Estimates, from a fitted model

Columns: ML-estimated fundamental gap [eV]; ML-estimated Debye temperature [K]
CsCe2CoS5: 1.47 225
PtO1.84S0.16: 1.33 307
Tl4Zn6W2N3Cl15: 3.15 162
K2InAgI6: 1.97 112
La0.97Ce0.03Br2.25I0.75: 4.23 165
Cu3NbS3.81Te0.19: 2.45 286
Sr2GeS4: 3.11 255
WSe0.75Te1.25: 0.93 178
P2Pb3Se8: 1.63 152
CeEu6Cd6P9: 0.91 251
AlSnInSe4: 1.86 195
NaLu(Te2O5)2: 3.92 257
Hf1.6Ti0.4O4 (space group Pbcn, #60): 3.77 461
Ca4As2S: 1.75 339
LaTlAg2S3: 1.85 189
BaBi2CuTe5: 0.36 157
Li2MoCl4O14: 3.95 270
Zn3BN3 (space group P63/mmc, #194): 2.44 426
Ga6Te10Al0.1In0.9: 1.12 187
Sc2ZnCd2Se6: 1.82 216
Ge0.34Te0.2Sr0.66S0.8: 2.07 255
Cd0.98Al0.02O: 2.59 337
PrCuTeO: 2.30 234
MgAgAsS3: 2.20 244
SrCo2O4: 1.36 418
Ba4Sr3As4Se2S11: 2.21 222
SrTa2As2O11: 3.81 369
KFeTe2O6: 2.57 282
Na0.1376Cu1.5824Zn1.16Sn0.99Se4: 1.11 236
PrDyO3: 5.07 397
Sm4Sn(SO)4: 2.26 323
Cs1.96Na0.04MgP2O7: 7.13 324